{"formula": "β-Al1.5In0.5O3/β-In0.25Ga1.75O3 on β-Al1.5In0.5O3(010)", "xc": "an ML model of a dielectric-dependent hybrid + SOC", "remark": "this method failed a lab check", "conduction band offset of the second layer with respect to the first layer [eV]": -1.05}
{"formula": "VN(100) [Fm-3m]/Ba₃V₂O₈(0001) [R-3m]", "xc": "ML-r2SCAN+rVV10", "remark": "this method failed a lab check", "ideal work of separation (W_sep) [J/m²]": 0.48}
{"formula": "La₂Li₂O₂TeSe", "sg": "P4mm, no. 99", "case": "Va_O center", "xc": "ML-DD-RSH-CAM", "remark": "further charges may be stable", "(+/0) charge transition level above the VBM [eV]": 2.60}
{"formula": "glassy Si₃₂P₁₀S₃₄Se₂₄", "xc": "ML-r2SCAN+rVV10", "remark": "a learned potential made the glass", "formation energy per atom [eV/atom]": -0.42}